Estimates, from a fitted model

Columns: ML-estimated band gap energy [eV]; ML-estimated Debye temperature θ_D [K]; ML-estimated total thermal conductivity [W/(m K)]; ML-estimated formation enthalpy [eV per atom]
La$_{0.15}$Bi$_{2.85}$FeO$_6$: 2.47 270 1.43 -1.46
Mn$_2$Si$_{0.25}$Ge$_{0.75}$O$_4$ (Pnma): 4.10 482 2.91 -2.19
V$_2$Co$_{0.2}$Fe$_{0.8}$H$_4$O$_8$: 1.95 441 2.16 -1.74
Y0.796Sc0.199Eu0.005P0.8As0.2O4: 6.49 556 6.1 -3.24
K0.97Rb0.03YbS2: 2.76 264 2.52 -2.01
RbPrTe2 (R-3m): 2.24 171 1.53 -1.61
ZrS0.94Se1.06: 1.38 239 6.4 -1.63
Ag6Ta3.51Ti0.49S22: 1.48 189 1.17 -0.55